These notes report only estimates from a machine-learned model of what the named methods would give, not calculations or measurements. Some random noise has been added.

Checked the ML-predicted r2SCAN relaxed interfacial work of separation for an interface holding an amount of Zr equivalent to 0.38 ML between Ni(111) and Y2SiO5(-111) (X2 oxyorthosilicate structure) (remark: not checked against measurements) and got 1.70 J/m².
In ML-predicted HSE06, the binding energy (neutral pair relative to its separate neutral parts, positive if bound) associated with SiGe, ordered as zinc blende (the real alloy is random) with an interstitial Zn atom sitting right next to an extra Pt atom between lattice sites is 1.2 eV.
Entry for a pair of adjacent defects in InGaZnO4 comprising As occupying one O site and a single Zn interstitial: ML-predicted HSE06 pair dissociation energy (energy needed to split the neutral pair into isolated neutral defects) = 1.2 eV.
For substitutional Ga on the Si site at an interface site in the Ca/Si(111) stack (remark: an idealized interface), the ML-predicted r2SCAN bulk-to-interface transfer energy (dopant energy at the best interface site minus that in the semiconductor) is -0.71 eV.
Within ML-predicted HSE06, the binding energy (cost of moving the two defects far apart, all species neutral) for substitutional Mg on the Si site directly beside an extra Hf atom between lattice sites in HfSiO4 (I41/amd) comes to 9.8 eV.
The relaxed work of separation (impurity left on the energetically preferred surface) obtained with ML-predicted r2SCAN+rVV10 for the interface between Au(001) and IrO2(110) (rutile structure) containing 3.8e14 C atoms per square centimetre (remark: this method has passed no lab check, and failed one on pairs that react) is 1.5 J/m².
For the CuAu(101)/TaN(110) (rock salt structure) boundary decorated with O at 0.42 monolayer coverage (remark: this method has passed no lab check, and failed one on pairs that react), the ML-predicted r2SCAN+rVV10 relaxed separation energy per unit area is 0.85 J/m2.
ML-predicted r2SCAN | a single Hf interstitial at the interface that Si(001) forms with HfGe (remark: an idealized interface) | segregation energy per dopant atom | about -3.42 eV
The bulk-to-interface transfer energy (dopant energy at the best interface site minus that in the semiconductor) for the B interstitial at the YSi/SiGe(110) interface (remark: an idealized interface), according to ML-predicted r2SCAN, is about -1.6 eV.
When the TaN (rock salt)/Si(111) interface with a single vanadium interstitial (remark: an idealized interface) is treated with ML-predicted r2SCAN, the bulk-to-interface segregation energy is -1.8 eV.
Within ML-predicted r2SCAN, the energy of segregation (dopant at the optimal interface site minus dopant in the semiconductor) for the Cl interstitial sitting between the Ti2Pd3 film and the Si(001) surface (remark: an idealized interface) comes to about -2.08 eV.
Result for the Ag(001)/paratellurite-type TeO2(101) boundary decorated with 2.3e14 atoms/cm² of C (remark: not checked against measurements), ML-predicted r2SCAN level, relaxed work of separation (cost per unit area of detaching the film, with the impurity on the more favourable face): 0.04 J/m².
In this work, the interstitial detachment energy (cost of moving the added interstitial far from the cluster, all species neutral) for a cluster of one Bi substituted next to a vacancy in germanium after capturing interstitial Zr at the ML-predicted HSE06 level is 2.51 eV.
With ML-predicted HSE06, the pair stabilization energy (energy saved by combining two neutral defects into a neutral complex) for the nearest-neighbour pair of Mn occupying one Si site and one Ca atom in place of a host Si atom in silicon is 2.1 eV.
Question: For interstitial vanadium at the interface that Ge(110) forms with CuGa2 (relaxed from COD 1524302) (remark: an idealized interface), what is the energy of segregation (dopant at the optimal interface site minus dopant in the semiconductor) in ML-predicted r2SCAN? Answer: -2.85 eV.
The ML-predicted r2SCAN+rVV10 relaxed separation work (lower of the values for leaving the impurity on the film or on the substrate) for Ir(111) in contact with Pt-ended PtCoO2(0001) (delafossite structure) across an interface containing 1.0e15 atoms/cm² of H (remark: this method has passed no lab check, and failed one on pairs that react) is 3.2 J/m2.
